Properties predicted by machine learning for possibly hypothetical materials

AcTh2NbO8 (I-42m) was studied in ML-r²SCAN, where its formation energy from the elements equals -3.70 eV/atom.

Within ML-r²SCAN, Cs3MoN3 (#14) is found to have an estimated E_gap of 1.99 eV.